According to ML-r²SCAN, CoAl on InGaP2(110) has an interface energy of 1.28 J/m².